Surrogate-model predictions

| Crystal | Symmetry | System | Method | Remark | Result |
|---|---|---|---|---|---|
| rock-salt TiC | - | iron–vacancy pair moving on the carbon sublattice | ML-r²SCAN | - | migration barrier 4.81 eV |
| AlN | P63mc | As migration by the interstitial mechanism, wurtzite, charge 0 | estimated r²SCAN | - | migration barrier 1.17 eV |
| InP | - | complex formed by an interstitial carbon atom and a gallium-for-phosphorus substitution (C_i–Ga_P) | ML-HSE06 | - | pairing energy for (Ga_P-C_i)[0] from Ga_P[0] + C_i[0] (positive if bound) 1.62 eV |
| CuAu-type InGaAs2 | - | complex formed by an antimony-for-indium substitution and a fluorine-for-arsenic substitution (Sb_In–F_As), atomically ordered alloy | ML-HSE06 | - | pairing energy for (F_As-Sb_In)[+2] from F_As[0] + Sb_In[+2] (positive if bound) 0.79 eV |
| diamond (C) | - | complex formed by substitutional indium and substitutional germanium (In_C–Ge_C) | ML-predicted HSE06 | - | pairing energy for neutral defects (positive if bound) -1.05 eV |
| Cu2O | Pn-3m | Ca on Cu's site next to N on O's site | ML-estimated HSE06 | shallow levels aren't counted | (+1/0) donor level above the valence band 0.16 eV |
| C-type Sc2O3 | - | complex formed by a gallium-for-scandium substitution and a carbon-for-oxygen substitution (Ga_Sc–C_O) | ML-estimated HSE06 | shallow levels aren't counted | (+2/0) transition level above the valence band 3.3 eV |
| fluorite-type CaF2 | - | interstitial tantalum (Ta_i) diffusion, q=+2 | surrogate r²SCAN | - | migration barrier 2.31 eV |
| HfO2 | Pca21, #29 | complex formed by an interstitial lithium atom and a niobium-for-hafnium substitution (Li_i–Nb_Hf) | estimated HSE06 | - | pairing energy for neutral defects (positive if bound) 1.6 eV |
| GaN | - | complex formed by an interstitial nickel atom and a potassium-for-gallium substitution (Ni_i–K_Ga) | estimated HSE06 | - | pairing energy for (K_Ga-Ni_i)[-1] from K_Ga[-2] + Ni_i[+1] (positive if bound) 1.63 eV |
| alpha-quartz SiO2 | P3221 | Ga on Si's site next to interstitial Be | ML-HSE06 | - | pairing energy for (Ga_Si-Be_i)[-1] from Ga_Si[-1] + Be_i[0] (positive if bound) 0.59 eV |
| MgO | - | complex formed by a rhenium-for-magnesium substitution and a sodium-for-magnesium substitution (Re_Mg–Na_Mg) | ML-predicted HSE06 | shallow levels aren't counted | (0/-1) acceptor level above the valence band 5.28 eV |
| sinoite (Si2N2O) | - | complex formed by a titanium-for-silicon substitution and a scandium-for-silicon substitution (Ti_Si–Sc_Si) | ML-predicted HSE06 | shallow levels aren't counted | (0/-1) acceptor level above the valence band 1.1 eV |
| ZnTe | - | complex formed by an interstitial sodium atom and a magnesium-for-zinc substitution (Na_i–Mg_Zn) | ML-predicted HSE06 | - | pairing energy for neutral defects (positive if bound) 0.08 eV |
| wurtzite ZnO | P63mc | K on Zn's site next to interstitial H | surrogate HSE06 | - | pairing energy for Fermi level in the middle of the gap (positive if bound) 1.05 eV |
| 2H-WS2 | P63/mmc, #194 | complex formed by a sulfur vacancy and a magnesium-for-tungsten substitution (V_S–Mg_W) | ML-HSE06 | - | pairing energy for Fermi level at the valence band maximum (positive if bound) 1.5 eV |
| GaP | - | complex formed by a phosphorus vacancy and a boron-for-gallium substitution (V_P–B_Ga) | surrogate HSE06 | - | pairing energy for neutral defects (positive if bound) 0.27 eV |
| monoclinic Ga2O3 | - | complex formed by an yttrium-for-gallium substitution and a chlorine-for-oxygen substitution (Y_Ga–Cl_O) | ML-estimated HSE06 | - | pairing energy for neutral defects (positive if bound) -0.15 eV |
| 3C-SiC | - | complex formed by an interstitial chlorine atom and a scandium-for-silicon substitution (Cl_i–Sc_Si) | ML-HSE06 | shallow levels aren't counted | (+1/0) donor level above the valence band 0.29 eV |
| zinc-blende SiGe | - | complex formed by an interstitial oxygen atom and a tin-for-germanium substitution (O_i–Sn_Ge), atomically ordered alloy | ML-predicted HSE06 | - | pairing energy for (Sn_Ge-O_i)[0] from Sn_Ge[0] + O_i[0] (positive if bound) 0.02 eV |
| HfZrO4 | Pc, #7 | complex formed by a silicon-for-hafnium substitution and an arsenic-for-oxygen substitution (Si_Hf–As_O), atomically ordered alloy | estimated HSE06 | - | pairing energy for Fermi level in the middle of the gap (positive if bound) 1.52 eV |
| rutile SnO2 | - | complex formed by a tin vacancy and a zirconium-for-tin substitution (V_Sn–Zr_Sn) | ML-predicted HSE06 | shallow levels aren't counted | (-3/-4) transition level above the valence band 2.6 eV |
| cubic BAs | F-43m | La on B's site next to Y on B's site | surrogate HSE06 | - | pairing energy for (La_B-Y_B)[0] from La_B[0] + Y_B[0] (positive if bound) 0.02 eV |
| argutite (GeO2) | - | complex formed by a silicon-for-oxygen substitution and an aluminum-for-germanium substitution (Si_O–Al_Ge) | ML-HSE06 | - | pairing energy for neutral defects (positive if bound) 2.22 eV |
| c-In2O3 | - | complex formed by an interstitial carbon atom and a tungsten-for-indium substitution (C_i–W_In) | estimated HSE06 | shallow levels aren't counted | (+2/+1) double donor level above the valence band 2.44 eV |
| zinc-blende AlAs | F-43m | La on Al's site next to Sn on Al's site | surrogate HSE06 | - | pairing energy for (La_Al-Sn_Al)[+1] from La_Al[0] + Sn_Al[+1] (positive if bound) -0.01 eV |
| InGaZnO4 | P2/m, #10 | complex formed by a tungsten-for-indium substitution and antisite gallium on the zinc sublattice (W_In–Ga_Zn), atomically ordered alloy | ML-predicted HSE06 | - | pairing energy for Fermi level in the middle of the gap (positive if bound) -0.88 eV |
| 2H-WSe2 | P63/mmc | C on Se's site next to Cu on W's site | ML-estimated HSE06 | - | pairing energy for neutral defects (positive if bound) 0.58 eV |
| GaSb | - | interstitial molybdenum (Mo_i) diffusion, q=+2 | ML-r²SCAN | - | migration barrier 1.07 eV |
| monoclinic ZrO2 | - | cadmium–vacancy pair moving on the zirconium sublattice, q=-6 | estimated r²SCAN | - | migration barrier 2.23 eV |
| sapphire (Al2O3) | - | complex formed by a phosphorus-for-aluminum substitution and an arsenic-for-oxygen substitution (P_Al–As_O) | estimated HSE06 | - | pairing energy for (As_O-P_Al)[+5] from As_O[+3] + P_Al[+2] (positive if bound) -1.04 eV |
| c-BN | - | complex formed by a tantalum-for-boron substitution and an oxygen-for-nitrogen substitution (Ta_B–O_N) | ML-estimated HSE06 | - | pairing energy for (O_N-Ta_B)[-2] from O_N[-1] + Ta_B[-1] (positive if bound) 3.11 eV |